# Output of a DFT surrogate for possibly hypothetical materials (not simulated directly)

| Crystal | Symmetry | Case | Method | Ionization energy [eV] |
|---|---|---|---|---|
| cubic Cs2KBiCl6 (110) | No. 225 | - | ML-DFT-r2SCAN | 6.5 |
| C5H11NO5 | Cc | (010) surface | ML-DFT-r2SCAN | 6.1 |
| rhombohedral MgGa10O16 (11-20) | No. 160 | - | ML-DFT-r2SCAN | 6.9 |
| monoclinic Hg3TeS2 (010) | No. 9 | - | ML-DFT-r2SCAN | 5.5 |